Q: What does ML-r²SCAN give for non-crystalline Sb$_7$B$_{18}$Te$_{30}$S$_{45}$ (remark: a learned potential made the glass)?
A: The total dielectric constant (electronic + ionic) is 15.4.

Q: What does ML-r²SCAN give for amorphous Al55Si29P16 oxide (remark: a learned potential made the glass)?
A: The total dielectric constant (electronic + ionic) is 5.59.

Task: estimate the ML-r²SCAN result for amorphous S31Al30Ga7Se32 (remark: a learned potential made the glass).
Answer: total dielectric constant (electronic + ionic) 9.1

Task: estimate the ML-r²SCAN result for amorphous Y65Zr16Ta11Nb8 oxide (remark: a learned potential made the glass).
Answer: total dielectric constant (electronic + ionic) 20.8

Q: What does ML-r²SCAN give for non-crystalline (Al$_2$O$_3$)$_{0.481}$(ZrO$_2$)$_{0.519}$ (remark: a learned potential made the glass)?
A: The total dielectric constant (electronic + ionic) is 13.8.

Task: estimate the ML-r²SCAN result for non-crystalline Sn$_{30}$Si$_{19}$As$_{10}$Te$_{41}$ (remark: a learned potential made the glass).
Answer: total dielectric constant (electronic + ionic) 27.9

Q: What does ML-r²SCAN give for non-crystalline Sb$_{50}$Te$_{26}$Se$_{24}$ (remark: a learned potential made the glass)?
A: The total dielectric constant (electronic + ionic) is 41.3.

Task: estimate the ML-r²SCAN result for non-crystalline Si$_{0.52}$Al$_{0.34}$B$_{0.14}$O$_{1.302}$N$_{0.305}$ (remark: a learned potential made the glass).
Answer: total dielectric constant (electronic + ionic) 5.78

Task: estimate the ML-r²SCAN result for amorphous Hf64Al14Sc12Ta10 oxide (remark: a learned potential made the glass).
Answer: total dielectric constant (electronic + ionic) 18.1

Q: What does ML-r²SCAN give for non-crystalline (MgO)$_{0.42}$(ZnO)$_{0.38}$(GeO$_2$)$_{0.14}$(SnO$_2$)$_{0.06}$ (remark: a learned potential made the glass)?
A: The total dielectric constant (electronic + ionic) is 11.2.

Q: What does ML-r²SCAN give for non-crystalline As$_{41}$Sb$_{25}$Te$_{34}$ (remark: a learned potential made the glass)?
A: The total dielectric constant (electronic + ionic) is 33.7.

Task: estimate the ML-r²SCAN result for amorphous Zn62Ag38 oxide (remark: a learned potential made the glass).
Answer: total dielectric constant (electronic + ionic) 14.5